compound	functional	valence offset (film less substrate) [eV]
rhombohedral RbLuO₂(10-14)/tetragonal BaCu₂O₂(112) heterojunction	ML-r2SCAN+rVV10 with HSE06 band edges	-0.95